Learned estimates of DFT results for materials that may not exist (not first-principles results)

ML-r2SCAN run on Au3CuTe4 [C2/m] finished: ρ0λ product = 16.1 ×10⁻¹⁶ Ω m²